non-crystalline In0.97Si0.03O1.515 by ML-r²SCAN (remark: a learned potential made the glass) => static dielectric constant 15.8
interface between Ga (010) and OsB2 (110) (ruthenium diboride structure) by ML-r²SCAN+rVV10 (remark: this method failed a lab check) => work of separation 2.57 J/m²
monoclinic Ca4S3Se [P2/c, no. 13], temperature: 300 by ML-r²SCAN => mean lattice thermal conductivity with one isotope of each element at 300 K by the Boltzmann equation in r2SCAN 9.7 W/(m K)
rhombohedral InO3Sc [R-3, no. 148], Mg atom occupying a Sc lattice site by ML-DD-RSH-CAM (remark: further charges may be stable) => transition level above valence band (0/-1) 1.73 eV
orthorhombic AgGeLiO2 [Iba2, no. 45], (010) face by ML-r²SCAN+rVV10 => ionization energy 4.87 eV
hexagonal Fe2In3Nb3 [P63/mcm, no. 193], (11-20) face by ML-r²SCAN => work function 4.39 eV
non-crystalline La0.57Bi0.43O1.5 by ML-r²SCAN+rVV10 (remark: a learned potential made the glass) => density 7.05 g/cm³
Cd0.9375Zn0.0625Te/Hg0.125Zn0.375Cd0.5Te on a (001) CdTe substrate by ML-HSE06 + SOC (remark: this method failed a lab check) => electron barrier from the first layer into the second -0.06 eV
CuBiAs2Se6 bilayer (space group No. 148) by ML-r²SCAN+rVV10 (remark: this method failed a lab check) => work of separation 0.301 J/m²
TiO2 (110) [P42/mnm] on cubic Rb2TeCl6 (110) by ML-r²SCAN+rVV10 with HSE06 band edges => valence offset (film less substrate) -0.69 eV
non-crystalline Ca71H23N6 (1.881 g/cm3) by ML-r²SCAN+rVV10 (remark: a learned potential made the glass) => Young's modulus 25.5 GPa
orthorhombic V2B3 (010) on top of cubic GeTe (110) by ML-r²SCAN+rVV10 with HSE06 band edges (remark: this method failed a lab check) => electron barrier 0.29 eV